# Estimates from a network trained on simulations (not simulated directly)

InAs0.8125P0.1875–Al0.5Ga0.5As heterointerface, strained to InP (001) by ML-HSE06 + spin-orbit coupling (remark: this method failed a lab check) -> conduction band discontinuity ΔEc (positive if higher in Al0.5Ga0.5As) 0.79 eV
In0.0625Al0.4375Ga0.5N–Al0.125Ga0.875N heterointerface, strained to Cd0.1875Zn0.8125O (0001) by ML-HSE06 + spin-orbit coupling (remark: this method failed a lab check) -> conduction band discontinuity ΔEc (positive if higher in Al0.125Ga0.875N) -0.19 eV
Al0.9375Ga0.0625P–Al0.75Ga0.25As0.6875Sb0.3125 heterointerface, strained to GaAs (001) by ML-HSE06 + spin-orbit coupling (remark: this method failed a lab check) -> conduction band discontinuity ΔEc (positive if higher in Al0.75Ga0.25As0.6875Sb0.3125) 0.48 eV
Al0.5Ga0.5As–In0.5625Al0.4375P heterointerface, strained to GaSb (001) by ML-HSE06 + spin-orbit coupling (remark: this method failed a lab check) -> conduction band discontinuity ΔEc (positive if higher in In0.5625Al0.4375P) 0.12 eV
In0.75Al0.25As–In0.1875Al0.8125As0.6875Sb0.3125 heterointerface, strained to GaSb (001) by ML-HSE06 + spin-orbit coupling (remark: this method failed a lab check) -> conduction band discontinuity ΔEc (positive if higher in In0.1875Al0.8125As0.6875Sb0.3125) 0.76 eV
In0.0625Al0.625Ga0.3125As–AlAs heterointerface, strained to AlAs0.375P0.625 (001) by ML-HSE06 + spin-orbit coupling (remark: this method failed a lab check) -> conduction band discontinuity ΔEc (positive if higher in AlAs) -0.20 eV
In0.1875Al0.8125P–In0.25Ga0.75P heterointerface, strained to GaAs (001) by ML-HSE06 + spin-orbit coupling (remark: this method failed a lab check) -> conduction band discontinuity ΔEc (positive if higher in In0.25Ga0.75P) 0.36 eV
InP–Al0.3125Ga0.6875As heterointerface, strained to GaAs0.4375Sb0.5625 (110) by ML-HSE06 + spin-orbit coupling (remark: this method failed a lab check) -> conduction band discontinuity ΔEc (positive if higher in Al0.3125Ga0.6875As) -0.02 eV
Al0.875Ga0.125As0.9375P0.0625–Si0.78125Ge0.21875 heterointerface, strained to GaAs (001) by ML-HSE06 + spin-orbit coupling (remark: this method failed a lab check) -> conduction band discontinuity ΔEc (positive if higher in Si0.78125Ge0.21875) -0.51 eV
GaAs/In0.5Al0.5As on GaAs(001) by ML-HSE06 + spin-orbit coupling (remark: this method failed a lab check) -> conduction band discontinuity ΔEc (positive if higher in In0.5Al0.5As) 0.11 eV
In0.5Ga0.5As0.9375Sb0.0625–InP heterointerface, strained to GaAs (001) by ML-HSE06 + spin-orbit coupling (remark: this method failed a lab check) -> conduction band discontinuity ΔEc (positive if higher in InP) 0.23 eV
InAs–In0.25Al0.75As0.1875Sb0.8125 heterointerface, strained to InP (001) by ML-HSE06 + spin-orbit coupling (remark: this method failed a lab check) -> conduction band discontinuity ΔEc (positive if higher in In0.25Al0.75As0.1875Sb0.8125) 1.08 eV